Formula, Symmetry, Case, Theory, Result
Sr2ScBiTe3O2, C2, T/K = 300, ML-DFT-r2SCAN, lattice thermal conductivity 1.4 W/(m K)
ZnAu2Ga4, I4/mmm, -, ML-DFT-r2SCAN, volume 18 Å³/atom